Values estimated by a neural network for possibly hypothetical materials.

C2H6K3O8P (space group P2_1/c) was studied in ML-hybrid DFT (HSE06), where its predicted energy gap equals 6.8 eV.
Within ML-hybrid DFT (HSE06), ZnNi3(P2O7)2 (space group P2_1/c) is found to have a predicted energy gap of 5.4 eV.